Estimated by a model fitted to DFT

[ML-estimated r²SCAN] HfO2 (P21/c), N migration by the vacancy mechanism, monoclinic, on O's site, paired with a vacancy of O, charge -1: migration barrier = 3.03 eV
[surrogate HSE] 4H-SiC (P63mc), vanadium (V, which isn't a vacancy) on Si's site next to interstitial K: binding energy (positive if they attract) (vanadium_Si(+1) + K_i(+1) → vanadium_Si–K_i(+2)) = 0.03 eV
[ML-HSE] Si (silicon), As_Si-Na_i associate (remark: shallow levels aren't counted): transition level above valence band (+2/0) = 0.87 eV
[ML-HSE] GaN (gallium nitride), Ca_Ga-N_Ga associate (remark: shallow levels aren't counted): transition level below conduction band (-1/-2) = 0.11 eV